Surrogate-model predictions

Task: estimate the estimated r²SCAN+rVV10 result for rutile IrO2(110)/hexagonal Nd(0001).
Answer: ideal work of separation (W_sep) 5.18 J/m2

Q: What does estimated r²SCAN+rVV10 give for cubic ScB12(110)/monoclinic ScTaO4(110) (remark: this method failed a lab check: work of separation)?
A: The ideal work of separation (W_sep) is 2.03 J/m2.

Task: estimate the estimated r²SCAN+rVV10 result for polar orthorhombic hafnia-type ZrO2(110) covered by Zr(0001) (remark: this method failed a lab check: a work of adhesion's change between two substrates).
Answer: separation work 2.47 J/m2

Q: What does estimated r²SCAN+rVV10 give for P63/mmc V2AlC(10-10) on Fm-3m Cu(110)?
A: The ideal work of separation (W_sep) is 2.29 J/m2.

Task: estimate the estimated r²SCAN+rVV10 result for Im-3m W(100) on I-4 ZnAl2Se4(001) (remark: this method failed a lab check: work of separation).
Answer: ideal work of separation (W_sep) 2.4 J/m2

Task: estimate the estimated r²SCAN+rVV10 result for P-62m Pd2Si(10-10) on I-42d ZnSnSb2(101) (remark: this method failed a lab check: work of separation).
Answer: ideal work of separation (W_sep) 1.66 J/m2

Task: estimate the estimated r²SCAN+rVV10 result for orthorhombic CaAg(111)/tetragonal Ta2Ni(101).
Answer: ideal work of separation (W_sep) 2.51 J/m2

Task: estimate the estimated r²SCAN+rVV10 result for cubic CoSi2(110)/hexagonal VP(10-10).
Answer: ideal work of separation (W_sep) 2.93 J/m2

Task: estimate the estimated r²SCAN+rVV10 result for cubic TbNiSb(110)/rhombohedral Ba2PCl(10-14).
Answer: ideal work of separation (W_sep) 1.04 J/m2

Q: What does estimated r²SCAN+rVV10 give for β-Ta2N(10-10)/hexagonal Mg(0001)?
A: The ideal work of separation (W_sep) is 2.47 J/m2.

Q: What does estimated r²SCAN+rVV10 give for cubic TmAu(111)/trigonal NiTe2(0001)?
A: The ideal work of separation (W_sep) is 1.93 J/m2.

Task: estimate the estimated r²SCAN+rVV10 result for fcc Pt(110)/rhombohedral Fe2O3(01-12) (remark: this method failed a lab check: work of separation).
Answer: ideal work of separation (W_sep) 1.97 J/m2

Q: What does estimated r²SCAN+rVV10 give for bcc W(110)/cubic Rb2Te(111) (remark: this method failed a lab check: work of separation)?
A: The ideal work of separation (W_sep) is 0.83 J/m2.

Task: estimate the estimated r²SCAN+rVV10 result for cubic Ir(100)/antifluorite K2S(111) (remark: this method failed a lab check: work of separation).
Answer: ideal work of separation (W_sep) 0.57 J/m2

Task: estimate the estimated r²SCAN+rVV10 result for P42/n Nb3Si(110) on P63/mmc V2AlC(0001).
Answer: ideal work of separation (W_sep) 5.13 J/m2

Q: What does estimated r²SCAN+rVV10 give for delafossite PtCoO2(11-20)/tetragonal Na2HgO2(001) (remark: this method failed a lab check: work of separation)?
A: The ideal work of separation (W_sep) is 0.94 J/m2.